Y2TiO5(100) surface (Cmc21, no. 36), from the bulk band edges by ML-HSE06 hybrid DFT -> ionization potential 6.58 eV
CoGa2Se4(001) surface (P-42m, no. 111), from the bulk band edges by ML-r2SCAN meta-GGA -> ionization potential 5.96 eV
Sr2GeB2MoO10(111) surface (Fddd, no. 70), from the bulk band edges by ML-r2SCAN meta-GGA -> ionization potential 6.68 eV
ScKr2F7 (P4mm), (001) surface, from the bulk band edges by ML-r2SCAN meta-GGA -> ionization potential 9.68 eV
gadolinium stannate(110) surface (C2/m, no. 12), from the bulk band edges by ML-r2SCAN meta-GGA -> ionization potential 6.89 eV
Ti4V(PO4)6(3-2-12) surface (R-3, no. 148), from the bulk band edges by ML-r2SCAN meta-GGA -> ionization potential 6.02 eV
HgCdO2(10-14) surface (R-3m, no. 166), from the bulk band edges by ML-r2SCAN meta-GGA -> ionization potential 5.62 eV
Li6Ga12Sn3Se23(010) surface (Cc, no. 9), from the bulk band edges by ML-r2SCAN meta-GGA -> ionization potential 5.58 eV
LiCaN(001) surface (Pnma, no. 62), from the bulk band edges by ML-HSE06 hybrid DFT -> ionization potential 2.67 eV
Hg3Mn2O8(01-15) surface (R-3m, no. 166), from the bulk band edges by ML-HSE06 hybrid DFT -> ionization potential 7.53 eV
Rb4NaLi3O4(001) surface (P-42m, no. 111), from the bulk band edges by ML-HSE06 hybrid DFT -> ionization potential 2.14 eV
TlAlGeS3(001) surface (P21/m, no. 11), from the bulk band edges by ML-HSE06 hybrid DFT -> ionization potential 4.05 eV
BaCaZr2O6(001) surface (I4mm, no. 107), from the bulk band edges by ML-r2SCAN meta-GGA -> ionization potential 4.96 eV
Na3Ag3ZnF8 (R-3m), (10-11) surface, from the bulk band edges by ML-r2SCAN meta-GGA -> ionization potential 5.75 eV
stannite Cu2BeSnS4(001) surface, from the bulk band edges by ML-HSE06 hybrid DFT -> ionization potential 5.18 eV
Ga2Se3 (Imm2), (010) surface, from the bulk band edges by ML-HSE06 hybrid DFT -> ionization potential 6.02 eV
AuLuF6 (R-3), (11-20) surface, from the bulk band edges by ML-HSE06 hybrid DFT -> ionization potential 10.34 eV
La2SnO5 (P21/c), (10-1) surface, from the bulk band edges by ML-HSE06 hybrid DFT -> ionization potential 6.70 eV
silver antimony diselenide(22-1) surface (C2/c, no. 15), from the bulk band edges by ML-r2SCAN meta-GGA -> ionization potential 5.15 eV
C13H15ClINO2(100) surface (P-1, no. 2), from the bulk band edges by ML-HSE06 hybrid DFT -> ionization potential 5.95 eV
silver gallium disulfide(110) surface (I-42d, no. 122), from the bulk band edges by ML-HSE06 hybrid DFT -> ionization potential 6.52 eV
PmVO4(010) surface (C2/m, no. 12), from the bulk band edges by ML-r2SCAN meta-GGA (remark: 4f levels left out) -> ionization potential 7.15 eV
ZnSc2S4(110) surface (Fd-3m, no. 227), from the bulk band edges by ML-r2SCAN meta-GGA -> ionization potential 6.22 eV
Fe2O2(CrO3) (P21/c, no. 14), (10-1) surface plane, from the bulk band edges by ML-r2SCAN+U -> ionization potential 6.34 eV